Within ML-r²SCAN, AgSbS2 (space group R-3m) is found to have a mean electron effective mass of 0.229 electron masses.
Within ML-r²SCAN, the Nb$_3$Ge–Ge(001) interface is found to have an interface energy of 0.75 J/m².
Within ML-r²SCAN+rVV10, CaBi (space group Pm$\bar{3}$m, no. 221) is found to have an estimated band gap of 0.00 eV.
Within ML-r²SCAN, Co$_2$FeNi$_4$Cd$_4$ (space group P4/mmm, no. 123) is found to have a bulk modulus of 127 GPa.
Within ML-r²SCAN+rVV10, the (01$\bar{1}$6) surface plane of TlScW$_2$O$_8$ (space group P$\bar{3}$m1, no. 164) is found to have an ionization potential of 7.67 eV.
Within ML-HSE06 + spin-orbit coupling, In0.3125Ga0.6875As0.125Sb0.875/Hg0.125Mg0.875S0.25Se0.4375Te0.3125 on ZnS(001) (remark: this method failed a lab check) is found to have a hole barrier from the first layer into the second of 1.83 eV.
Within ML-r²SCAN+rVV10, amorphous Ge30Se53Te17 (remark: a learned potential made the glass) is found to have a formation energy of -0.13 eV/atom.
Within an ML model of a dielectric-dependent hybrid + spin-orbit coupling, the junction between β-(Al$_{0.75}$In$_{0.25}$)$_2$O$_3$ and β-(Al$_{0.375}$Ga$_{0.625}$)$_2$O$_3$ grown on β-Ga$_2$O$_3$(010) (remark: this method failed a lab check) is found to have a hole barrier from the first layer into the second of -0.27 eV.
Within ML-r²SCAN with HSE06's shift, amorphous Te10As5Se85 (remark: a learned potential made the glass; this method failed a lab check) is found to have an estimated Tauc gap of 1.26 eV.
Cs$_3$Ag$_3$Ta$_2$S$_8$ (space group C2, no. 5) was studied in ML-r²SCAN+rVV10, where its hole mass equals 2.02 m_e.
The (121) surface plane of Hf$_3$Ti$_2$Zn$_2$Co$_2$Ru$_3$ (space group Ima2, no. 46) was studied in ML-r²SCAN, where its surface energy equals 2.34 J/m².
Bi2Ge3O9 (space group P63/m) was studied in ML-HSE06, where its electronic permittivity equals 3.55.